Compound & Symmetry & Case & Theory & Remark & Result \\
\hline
Cu2ZnSi & Fm-3m & - & ML-r²SCAN & - & energy of formation 0.1 eV per atom \\
Ti3InN(111) on barium zirconate (100) & - & - & ML-r²SCAN+rVV10 with HSE06 band edges & this method failed a lab check & electron barrier 0.8 eV \\
AgMg(110) deposited on rock salt-structured lithium chloride (001) & - & - & ML-r²SCAN+rVV10 with HSE06 band edges & - & electron barrier 3.4 eV \\
Pd8TcSe15 & P1 & neutral Se vacancy, Se-rich & ML-r²SCAN & - & defect formation energy 1.5 eV \\
amorphous Ta0.5Sc0.5O1.22N0.52/gallium nitride & - & - & ML-r²SCAN with hybrid band edges & a learned potential made the glass; this method failed a lab check & electron barrier 0.8 eV \\
Ir5RuZn6 & Cmmm & - & ML-r²SCAN & - & energy of formation -0.2 eV per atom \\
ruthenium ditelluride (110) with a MnIr(112) overlayer & - & - & ML-r²SCAN+rVV10 & this method failed a lab check & work of separation 2.7 J/m² \\
boron suboxide (10-11) with a beryllium silicon nitride (010) overlayer & - & - & ML-r²SCAN+rVV10 & this method failed a lab check & work of separation 3.3 J/m² \\
Fe3Sr2B5 & #5 & - & ML-r²SCAN & - & plasma frequency 1.2 eV \\
Y4C5(100) on tin dioxide (100) & - & - & ML-r²SCAN+rVV10 with HSE06 band edges & this method failed a lab check & electron barrier -0.6 eV \\
amorphous SiO2/HfO2 with a dipole layer of Gd oxide (10.9×10¹⁴ cations/cm²) & - & - & ML-r²SCAN & a learned potential made the glass; this method failed a lab check; the HfO2 is largely crystalline & threshold shift -0.45 V \\
Sc2WO6 & P42/mnm & Cl on O's site & ML-HSE06 & further charges may be stable & transition level above valence band (+1/0) 3.3 eV \\
Re & P63/mmc & dilute Zn solute & ML-r²SCAN & - & heat of solution from its element 0.7 eV \\
Ge3B7P3N7 & #143 & - & ML-r²SCAN & - & predicted band gap 1.4 eV \\
Cr4Cu3AgO12 & #204 & - & ML-r²SCAN+U & - & plasma frequency 1.3 eV \\
LiK2RbGe3Si & #62 & (100)-oriented surface & ML-r²SCAN & - & ionization potential 2.5 eV \\
diamond(001) covered by CoGa3 & - & - & ML-r²SCAN with HSE06 band edges & this method failed a lab check & electron barrier 4.6 eV \\
Ge-Se-Ta glass (45 at.% Se and 7 at.% Ta, balance Ge) & - & - & ML-r²SCAN & a learned potential made the glass & static dielectric constant 21 \\
V2ZrYCO9 & #5 & - & ML-r²SCAN & - & shear modulus 54 GPa \\
gallium(010) deposited on CrB-structured vanadium monoboride (101) & - & - & ML-r²SCAN+rVV10 & this method failed a lab check & work of separation 2.9 J/m² \\
Ta4C3N & #139 & (101)-oriented surface & ML-r²SCAN & - & surface energy 2.3 J/m² \\
V4BaCs6F23 & #7 & - & ML-r²SCAN+U & - & bulk modulus 24 GPa \\
HgxCd1−xTe (x = 0.125)/HgxCd1−xTe (x = 0.5) grown on Hg0.625Zn0.375Te(001) & - & - & ML-HSE06 + spin-orbit coupling & this method failed a lab check & hole barrier from the first layer into the second -0.2 eV \\
H15C13SN2O5 & #14 & (011)-oriented surface, from the bulk band edges & ML-r²SCAN & - & ionization potential 5.7 eV \\